Estimated by a model fitted to DFT

According to estimated HSE06, C on O's site next to Mo on Ga's site in β-Ga2O3 (C2/m) has a binding energy of the complex (positive means attraction) for E_F at the CBM of 0.88 eV.

According to ML-HSE06, Ag on Ge's site next to interstitial Mn in diamond-cubic Ge (Fd-3m) has a binding energy of the complex (positive means attraction) for E_F at the CBM of 1.24 eV.

According to ML-predicted HSE06, an Al–Cu defect pair (Al(O)–Cu(i)) in θ-aluminium oxide (remark: shallow levels aren't counted) has a (6+/4+) CTL above the VBM of 1.47 eV.

According to ML-r2SCAN, diffusion of the Ta(N)-V(N) complex in rock-salt titanium mononitride has a migration barrier of 4.02 eV.

At the surrogate r2SCAN level, diffusion of the P(O)-V(O) complex in rock-salt magnesia (1- charge state) shows a migration barrier of 4.78 eV.

At the surrogate HSE06 level, a Be–vacancy defect pair (BeW–VW) in 2H-tungsten(IV) selenide shows a binding energy of the complex (positive means attraction) for Be(W)^{2-} + V(W)^{-} -> (Be(W)-V(W))^{3-} of 0.47 eV.

According to ML-predicted HSE06, a C–Na defect pair (C(i)–Na(i)) in diamond cubic elemental silicon has a binding energy of the complex (positive means attraction) for neutral pair from neutral constituents of 1.2 eV.

According to surrogate HSE06, P on F's site next to interstitial O in CaF2 (Fm-3m) (remark: shallow levels aren't counted) has a (2+/+) CTL above the VBM of 3.84 eV.

At the ML-estimated HSE06 level, a F–S defect pair (FO–SO) in ordered Hf0.5Zr0.5O2 (Pc) (modeled as an ordered alloy) (remark: shallow levels aren't counted) shows a (5+/3+) CTL above the VBM of 1.38 eV.

At the estimated HSE06 level, an Y–Cu defect pair (Y(Si)–Cu(i)) in α-quartz silicon dioxide shows a binding energy of the complex (positive means attraction) for E_F at the VBM of 0.31 eV.

According to ML-estimated HSE06, a La–H defect pair (La(Zn)–H(i)) in wurtzite zinc(II) oxide has a binding energy of the complex (positive means attraction) for La(Zn)^{+} + H(i)^{+} -> (La(Zn)-H(i))^{2+} of -0.37 eV.

At the estimated HSE06 level, In on Mo's site next to Nb on Mo's site in 2H-MoS2 (P63/mmc) shows a binding energy of the complex (positive means attraction) for neutral pair from neutral constituents of -0.15 eV.